Estimated by a model fitted to DFT

Within ML-predicted r2SCAN+rVV10, Im-3m W(110)/Pbca ZnAs(010) (remark: this method failed a lab check: work of separation) is found to have a work of separation (WoS) of 2.82 J m-2.